CsCaBi intermetallic (P4/nmm, no. 129) | ML-r²SCAN+rVV10 | bulk modulus K 17.5 GPa